{"compound": "CaHgSiS₄", "space_group": "#40", "method": "ML-r2SCAN+rVV10", "predicted electronic band gap [eV]": 2.2}
{"compound": "GeSiTe glass (atomic ratio Ge:Si:Te = 11:24:65)", "method": "ML-HSE06", "remark": "a learned potential made the glass", "predicted E_gap (excl. tail states) [eV]": 1.6}